A fitted model's guesses for materials that may not exist (not calculations):

Q: What does ML-r2SCAN meta-GGA give for CrMnAl$_{4}$ (#123)?
A: The estimated bandgap is 0.0 eV.

Task: estimate the ML-r2SCAN meta-GGA result for Al9Fe2Pt9Rh4 (P4mm).
Answer: estimated bandgap 0.0 eV